formula	symmetry	functional	−ε1/ε2 at 633 nm
tetragonal Cu6SnSb	P4/mmm	ML-DFT (r2SCAN)	0.39
monoclinic CaSc2YSe4	P2/m	ML-r2SCAN+rVV10	0.75
monoclinic Sc8NiSn2	C2/m	ML-DFT (r2SCAN)	0.01
monoclinic BaPt2Sb2	C2/m	ML-DFT (r2SCAN)	0.18
tetragonal Rh2CuAl4	P4/mmm	ML-DFT (r2SCAN)	1.92
tetragonal ZnPd4Au4	I4/mmm	ML-DFT (r2SCAN)	0.48
Nb6RhGa	I4/mmm	ML-DFT (r2SCAN)	0.27
rhombohedral La2Ir5Au12	R-3m	ML-DFT (r2SCAN)	0.18
orthorhombic YAu3	Pmmn	ML-DFT (r2SCAN)	0.62
tetragonal Y2Ir3CuGa4	P-4m2	ML-DFT (r2SCAN)	0.30
hexagonal Al3InCu5Pd8	P-6m2	ML-DFT (r2SCAN)	0.59
tetragonal Ca4Ti4Mn9Pt4Au3	I-4m2	ML-DFT (r2SCAN)	0.07
monoclinic NiPtBi2	Pm	ML-DFT (r2SCAN)	0.40
orthorhombic CaGa7Pt2Au2	Cmcm	ML-DFT (r2SCAN)	0.42
orthorhombic HfGe	Pnma	ML-DFT (r2SCAN)	0.00
Na3Cr2Ni4Te6	F-43m	ML-DFT (r2SCAN)	0.01
tetragonal SrSbBi2	P4/mmm	ML-r2SCAN+rVV10	1.20
tetragonal Ba2AuPt3Ge4	P-4m2	ML-DFT (r2SCAN)	0.49
tetragonal SbAs2PPd12	P4/mmm	ML-DFT (r2SCAN)	0.13
cubic LuNi4Cd	F-43m	ML-DFT (r2SCAN)	0.70
hexagonal Pd2Au8Ni	P-6m2	ML-DFT (r2SCAN)	0.60
tetragonal Al2FeNi5Pt3	P4mm	ML-DFT (r2SCAN)	0.31
CaMg3Ga2	Immm	ML-DFT (r2SCAN)	0.15
monoclinic La3YTi2Al2Ag4	C2/m	ML-DFT (r2SCAN)	0.26
tetragonal MnWCo2	P4/mmm	ML-DFT (r2SCAN)	0.00
trigonal Mo2AgSi2	P3m1	ML-DFT (r2SCAN)	0.02
cubic Ca7Tm7ZrPd2Au15	Fm-3m	ML-DFT (r2SCAN)	0.99
tetragonal SrLaRh2	P4/mmm	ML-DFT (r2SCAN)	0.19
tetragonal Ba2Pt3AgGa4	P-4m2	ML-DFT (r2SCAN)	0.60
ZnPdCu6	P4/mmm	ML-DFT (r2SCAN)	1.14
cubic GaWAl2	Fm-3m	ML-DFT (r2SCAN)	0.14
La3Mg8Pd	Imm2	ML-DFT (r2SCAN)	0.74